Estimates, from a fitted model

# ML-estimated fundamental gap [electron-volts]; ML-estimated shear modulus [GPa]
K2AgBiBr0.61I5.39 [Fm-3m] | 1.89, 7.4
Tl2MgF4 | 4.72, 20.0
Y0.03Al0.97Se | 2.26, 19.3
H4Li2O7Si2 | 7.56, 26.0
KScS2O6 [P63mc] | 5.57, 19.1
Ho2S4.98Se0.02O13 | 4.28, 15.7
GaS0.9Se0.1 | 2.56, 21.6
CuSnS2 | 1.22, 24.7
Sn2SbO1.89Te0.11Br3 [Cmcm] | 2.15, 11.5
SmSc0.4In0.6O3 | 4.50, 73
CdHfO3 | 4.22, 69
AgGa0.55In0.45Te2 | 1.14, 16.2
LuBr0.05Cl0.95O | 6.14, 31.0
CaLa2Ti2.7Si0.3O10 | 3.57, 74
Mg0.8Hg0.2Te | 1.83, 12.8
Cd4Fe2Nb4O19Te | 2.57, 49.7
La4YBiSe9 | 0.94, 29.9
Ba4I6Se | 4.25, 11.5
ZrBr2.261Cu0.969 | 1.09, 19.3
BaSi7P10 | 1.32, 37.3
K2Ga2GeS6 | 3.21, 13.3
LiP8 | 1.53, 22.7
CsGdHgTe3 | 1.83, 11.8
HfS0.57Se1.43 | 1.33, 25.5
In0.2Y0.8VSe2O8 | 2.57, 34.7
Br2CN1.95P0.05Sr2 | 4.63, 13.6
TlF0.01I0.99 | 2.73, 8.6
Ba3B1.66Sb0.34S6 | 2.94, 16.4
Sm1.81Er2.19S6 | 2.25, 37.2
AgHoO4Sr2 | 3.19, 45.1
HoCuGe0.85Si0.15Se4 | 1.62, 24.1
K0.1Na0.9NbO3 [R3c] | 3.49, 49.9